A fitted model's guesses for possibly hypothetical materials

a Ti₂Nd₂O₅S₂(112) slab (I4/mmm) was studied in ML-r²SCAN+rVV10 (remark: 4f levels left out), where its valence band maximum below the vacuum level equals 5.57 eV. a Ca₃As₂O₈(010) slab (P2₁/c) was studied in ML-r²SCAN, where its valence band maximum below the vacuum level equals 6.88 eV. Within ML-r²SCAN, the (101) surface of Ba2Zn2O3Se (C2) is found to have a valence band maximum below the vacuum level of 4.20 eV. an InSbO₄(131) slab (Cmmm) was studied in ML-r²SCAN+U, where its valence band maximum below the vacuum level equals 7.37 eV. Within ML-r²SCAN+rVV10, a S₅I₂O₁₈(100) slab (C2/c) is found to have a valence band maximum below the vacuum level of 8.47 eV. The (110) surface of Al2MoO6 (P42/mnm) was studied in ML-r²SCAN, where its valence band maximum below the vacuum level equals 7.61 eV. The (11-20) surface of NaBe4ScO6 (P63/mmc) was studied in ML-r²SCAN+U, where its valence band maximum below the vacuum level equals 6.02 eV. a SnCs₂Te₃(110) slab (Cmc2₁) was studied in ML-r²SCAN+rVV10, where its valence band maximum below the vacuum level equals 4.18 eV.